Rough figures, taken from calculations and perturbed at random

1. anatase TiO2, vacancy-F pair (V_Ti–F_O): approximate HSE06 hybrid DFT (remark: the host may rearrange around F_O–v_Ti(+1); the host may rearrange around v_Ti(0)) association energy for F_O (q = +1) + V_Ti (q = 0) → (F_O–V_Ti) (q = +1) (> 0 is attractive) 0.66 eV
2. β-Ga2O3 in C2/m, C on O's site next to Sn on Ga's site: approximate HSE06 hybrid DFT association energy for Fermi energy at mid-gap (> 0 is attractive) -0.57 eV